formula  space group  theory  reflectance at 450 nm [%]
Mg3InO  Pm-3m  ML-r²SCAN  54.6
Mg2FeRhAs2  Ibam  ML-r²SCAN  38.5
Ba2NiPd3Sb4  P-4m2  ML-r²SCAN  31.9
MgNi3Hg2  I4_1/amd  ML-r²SCAN  45.9
ZrAl3Pd11Pt2  Cmmm  ML-r²SCAN  59.0
hexagonal YH3  P-3c1  ML-r²SCAN  30.0
Se3IrSi3  C2/m  ML-r²SCAN  34.5
ScAgC2  P63/mmc  ML-r²SCAN  28.1
NaAl4TlSi2W  C2  ML-r²SCAN  52.1
MgCu2Be3  P6/mmm  ML-r²SCAN  61.0
DyPt4Au  F-43m  ML-r²SCAN  57.8
Au2In3  P6_3/mmc  ML-r²SCAN  77.2
LuH3  P-3c1  ML-r²SCAN  30.7
ScPdSi2  Cmcm  ML-r²SCAN  49.4
Ba3Ti2Sn7  R-3m  ML-r²SCAN  52.6
YScRuRh  F-43m  ML-r²SCAN  35.1
SrLa3Fe  Cmmm  ML-r²SCAN  56.7
HfPd9Si2  P4/mmm  ML-r²SCAN  59.7
YMg2ZnGa  I4mm  ML-r²SCAN  52.4
K3Y2Pa3Te7  Fmm2  ML-r²SCAN  22.0
Sc3Zr2N5  C2/m  ML-r²SCAN  7.6
Ti2Pt9Cu  R-3m  ML-r²SCAN  65.0
Hf3Te  Pm-3m  ML-r²SCAN  49.7
Os4GeGa3  Pm  ML-r²SCAN  43.0
MgGa14Cu  Amm2  ML-r²SCAN  88.2
ScCu5In7  Imm2  ML-r²SCAN  69.2
GdMg3  Pm-3m  ML-r²SCAN  51.4
Ca5La3Er3Tl5  I4/mmm  ML-r²SCAN  49.4
Hf2Pd3Pt3  I4mm  ML-r²SCAN  51.5
Sr3ScZn8Ge8  P4/nmm  ML-r²SCAN  54.3
ScMn4Rh5  P4/mmm  ML-r²SCAN  45.1
Ba5Ga5Sn  P-6m2  ML-r²SCAN  49.2